Properties predicted by machine learning for possibly hypothetical materials (not simulated directly).

When cubic TbHoCo4 (space group F-43m, No. 216) is calculated with ML-r²SCAN, the plasma frequency is 3.10 eV.
When monoclinic La3NiGa3 (space group C2/m, No. 12) is calculated with ML-r²SCAN, the plasma frequency is 2.11 eV.
When tetragonal CaMgCu2Ni8Pd10 (space group I4/mmm, No. 139) is calculated with ML-r²SCAN, the plasma frequency is 4.15 eV.
We ran ML-r²SCAN on tetragonal YNi2GeMg (space group I4mm, No. 107) and found that its plasma frequency is 4.61 eV.
When Sn4As3Se (space group Cmmm) is calculated with ML-r2SCAN+rVV10, the plasma frequency is 6.69 eV.
When TaFeRuPt (space group Pmmm) is calculated with ML-r²SCAN, the plasma frequency is 4.57 eV.
We ran ML-r²SCAN on triclinic La3RhNi (space group P-1, No. 2) and found that its plasma frequency is 2.38 eV.
We ran ML-r²SCAN on monoclinic Ba5Sr2In5 (space group C2/m, No. 12) and found that its plasma frequency is 1.91 eV.
When monoclinic La3TiCu4 (space group Pm, No. 6) is calculated with ML-r²SCAN, the plasma energy in r2SCAN is 2.37 eV.
We ran ML-r²SCAN on tetragonal In3Rh4 (space group I4/mmm, No. 139) and found that its plasma frequency is 3.88 eV.
We ran ML-r²SCAN on orthorhombic CrMo2Ir5 (space group Fmm2, No. 42) and found that its plasma frequency is 4.18 eV.
When orthorhombic CaPtSi2 (space group Cmcm, No. 63) is calculated with ML-r²SCAN, the plasma frequency is 5.00 eV.
We ran ML-r²SCAN on monoclinic Y6Ti3GaCu10Ni4 (space group C2/m, No. 12) and found that its plasma frequency is 2.33 eV.
We ran ML-r²SCAN on Hf6AlGaRu (space group P-62m) and found that its plasma frequency is 3.23 eV.
We ran ML-r²SCAN on hexagonal LaFeMg3Cu (space group P-6m2, No. 187) and found that its plasma frequency is 2.61 eV.
We ran ML-r²SCAN on monoclinic F3Zn4Ga2 (space group C2/m, No. 12) and found that its plasma frequency is 4.76 eV.